Estimates, from a fitted model

Columns: ML-estimated mean atomic volume [Å³]; ML-estimated Debye temperature θ_D [K]; ML-estimated melting point [kelvin]
Ag2SbH9La2O3N1.95Cs0.05 is 12.2 270 790
La4Ag6GeS10 is 22 240 1400
Co(BrO3)3 is 15.0 250 540
LiCeGa4Se8 is 25 230 1200
PH3PbSi2O3 is 14.6 260 740
FeTe6O6 (R-3c) is 18.5 240 960
B4SeCl4 is 21 190 440
Sr3FeCoO6 is 13.4 390 1800
La3Ta2S2N5 is 16.4 370 2000
BrI3C7OF2 (P-1) is 20 150 610
NaInCl4 is 27 170 610
TlGaSe3 is 27 170 850
Eu4Br3.3Cl2.7O is 26 190 1100
SmRhSn is 21 250 1800
Ba3TiCuO6 is 15.5 340 1800
Ba2SrSb2 is 42 160 1500
TlCrSb3NF18 is 15.9 200 600
H6RuC5N4BrO2 is 13.1 230 490
Ag2BiCl5 is 25 140 630
Cs2Mn3C12N18 is 15.1 310 880
P10Cl8 is 26 180 360
ZnGe2Te4 is 30 180 790
Ba6In2SnSe11 is 31 190 1400
TeH5PbC2ClO6 is 12.6 250 610